Machine-learning estimates, not calculations

When Se_N–Crᵢ in 2H-AlN is calculated with ML-predicted DFT-HSE06, the Eb for Se_N• + Crᵢ• → (Se_N-Crᵢ)•• (energy cost of separating the pair) is -0.46 eV.
When F_Si–Se_Si in 4H-SiC (P6₃mc, hexagonal) is calculated with surrogate DFT-HSE06, the Eb for n-type limit, EF = Ec (energy cost of separating the pair) is 2.08 eV.
When Mo_In–Hᵢ in bixbyite In₂O₃ (Ia-3, cubic) is calculated with ML-estimated DFT-HSE06, the Eb for Mo_In•• + Hᵢ• → (Mo_In-Hᵢ)••• (energy cost of separating the pair) is -0.63 eV.
When F on O's site next to La on Sn's site in rutile SnO2 (P42/mnm) is calculated with ML-estimated DFT-HSE06, the Eb for F_O• + La_Sn× → (F_O-La_Sn)• (energy cost of separating the pair) is 0.65 eV.
When P on Mo's site next to Se on S's site in 2H-MoS2 (P63/mmc) is calculated with estimated DFT-HSE06, the Eb for n-type limit, EF = Ec (energy cost of separating the pair) is 0.07 eV.
We ran surrogate DFT-HSE06 on Be_Hf–Naᵢ in monoclinic HfO₂ (P2₁/c, monoclinic) and found that its Eb for EF = Ev + Eg/2 (energy cost of separating the pair) is 1.74 eV.
When Lu_Si–Zr_Si in alpha-quartz SiO₂ (P3₂21, trigonal) is calculated with ML-estimated DFT-HSE06, the Eb for Lu_Si′ + Zr_Si× → (Lu_Si-Zr_Si)′ (energy cost of separating the pair) is -0.15 eV.
When Al_Ga–Cᵢ in wurtzite GaN (P6₃mc, hexagonal) is calculated with ML-DFT-HSE06, the Eb for Al_Ga× + Cᵢ× → (Al_Ga-Cᵢ)× (energy cost of separating the pair) is 0.22 eV.
We ran surrogate DFT-HSE06 on C_Si–F_Ge in zinc-blende Si₀.₅Ge₀.₅ (ordered alloy structure) and found that its Eb for C_Si× + F_Ge• → (C_Si-F_Ge)• (energy cost of separating the pair) is 0.93 eV.
When Ba on Sc's site next to W on Sc's site in cubic Sc2O3 (Ia-3) is calculated with estimated DFT-HSE06, the Eb for Ba_Sc′ + W_Sc••• → (Ba_Sc-W_Sc)•• (energy cost of separating the pair) is 1.07 eV.
When Y_Zn–Znᵢ in zincite (ZnO) is calculated with surrogate DFT-HSE06, the Eb for Y_Zn• + Znᵢ•• + 2 e⁻ → (Y_Zn-Znᵢ)• (energy cost of separating the pair) is -0.24 eV.
When Se_Si–Mnᵢ in c-Si is calculated with estimated DFT-HSE06, the Eb for Se_Si× + Mnᵢ• → (Se_Si-Mnᵢ)• (energy cost of separating the pair) is 1.14 eV.
We ran ML-estimated DFT-HSE06 on Ca_Al–Fe_Al in alpha-Al₂O₃ (R-3c, rhombohedral) and found that its Eb for neutral pair from neutral constituents (energy cost of separating the pair) is 1.01 eV.
When Br_Te–Ti_Zn in sphalerite ZnTe is calculated with ML-estimated DFT-HSE06, the Eb for Br_Te• + Ti_Zn× → (Br_Te-Ti_Zn)• (energy cost of separating the pair) is 0.44 eV.
We ran estimated DFT-HSE06 on Mg on C's site next to interstitial F in C (Fd-3m) and found that its Eb for neutral pair from neutral constituents (energy cost of separating the pair) is 4.57 eV.
When Sn_Zr–Zn_Si in zircon-type ZrSiO₄ is calculated with ML-estimated DFT-HSE06, the Eb for Sn_Zr× + Zn_Si′ → (Sn_Zr-Zn_Si)′ (energy cost of separating the pair) is 0.29 eV.
We ran ML-estimated DFT-HSE06 on C_N–Li_Si in Si₂N₂O (Cmc2₁, orthorhombic) and found that its Eb for C_N′ + Li_Si′′′ → (C_N-Li_Si)′′′′ (energy cost of separating the pair) is -2.41 eV.
When La on Ga's site next to Nb on Ga's site in β-Ga2O3 (C2/m) is calculated with ML-DFT-HSE06, the Eb for La_Ga× + Nb_Ga• → (La_Ga-Nb_Ga)• (energy cost of separating the pair) is 0.13 eV.
We ran estimated DFT-HSE06 on Ta on B's site next to interstitial H in h-BN (P63/mmc) and found that its Eb for Ta_B• + Hᵢ′ → (Ta_B-Hᵢ)× (energy cost of separating the pair) is 2.81 eV.
When Mg_Sn–Naᵢ in α-SnO (P4/nmm, tetragonal) is calculated with ML-estimated DFT-HSE06, the Eb for Mg_Sn′′ + Naᵢ• → (Mg_Sn-Naᵢ)′ (energy cost of separating the pair) is 0.67 eV.
We ran surrogate DFT-HSE06 on K_Zr–Ti_Zr in ordered Hf₀.₅Zr₀.₅O₂ (Pc, monoclinic) (ordered alloy structure) and found that its Eb for K_Zr• + Ti_Zr× → (K_Zr-Ti_Zr)• (energy cost of separating the pair) is 0.78 eV.
We ran ML-predicted DFT-HSE06 on As on Se's site next to a vacancy of W in 2H-WSe2 (P63/mmc) and found that its Eb for p-type limit, EF = Ev (energy cost of separating the pair) is 0.84 eV.
When Ti_Ga–Y_In in InGaZnO₄ (P2/m, monoclinic) (ordered alloy structure) is calculated with ML-predicted DFT-HSE06, the Eb for neutral pair from neutral constituents (energy cost of separating the pair) is 0.1 eV.
When Asᵢ–Naᵢ in zinc-blende AlAs is calculated with surrogate DFT-HSE06, the Eb for EF = Ev + Eg/2 (energy cost of separating the pair) is 0.7 eV.